Surrogate-model predictions

corundum (Al2O3), substitutional beryllium impurity at the aluminum site next to a substitutional lithium impurity at the aluminum site (Be_Al–Li_Al) / ML-DFT-HSE06 (remark: shallow levels aren't counted) / E(0/−) - E_VBM: 1.31 eV
monoclinic ZrO2 (space group P21/c, monoclinic), Pd_i diffusion, triply positive / surrogate DFT-r2SCAN / migration barrier: 3.34 eV
4H-SiC, substitutional silver impurity at the silicon site next to a substitutional boron impurity at the silicon site (Ag_Si–B_Si) / surrogate DFT-HSE06 / E_bind (Ag_Si^{0} + B_Si^{0} ⇌ (Ag_Si-B_Si)^{0}, energy cost of separating the pair): 0.97 eV
diamond cubic Si (space group Fd-3m), Al on Si's site next to interstitial Mn / surrogate DFT-HSE06 (remark: shallow levels aren't counted) / E(+/0) - E_VBM: 0.88 eV
polar orthorhombic HfO2 (space group Pca21, orthorhombic), migration of the N_O–V_O pair, singly positive / ML-estimated DFT-r2SCAN / migration barrier: 1.25 eV